These calculated values have been blurred a little, so none is exact

| formula | case | method | (+2/+1) thermodynamic transition level below the conduction band edge [eV] |
|---|---|---|---|
| alpha-Al2O3 | La-La pair (La_Al–La_Al) | approximate HSE06 | 7.53 |